Estimated by a model fitted to DFT

Within ML-HSE06, B on Hf's site next to Na on Hf's site in monoclinic HfO2 is found to have a fixed-charge binding energy for B_Hf(-1) + Na_Hf(-1) → B_Hf–Na_Hf(-2) of 1.38 eV.